Rough figures, taken from calculations and perturbed at random

With approximate HSE06, we obtain for a Si atom occupying a Hf lattice site neighboring an In atom occupying a Hf lattice site in monoclinic HfO₂ (remark: some electrons of In_Hf–Si_Hf(-2) may be the host's own; some electrons of In_Hf–Si_Hf(-3) may be the host's own) a transition level above valence band (-2/-3) of 5.12 eV.